{"compound": "Ti4RhZn3", "space_group": "P4/mmm", "method": "ML-DFT (r2SCAN)", "elastic constant C12 [GPa]": 116}
{"compound": "La3ScS6", "space_group": "#36", "system": "vacant La site, in the growth that favours it most", "method": "ML-r2SCAN+rVV10 with HSE06 band edges", "remark": "further charges may be stable", "E_f(q = +2, E_F = E_VBM) [eV]": 1.2}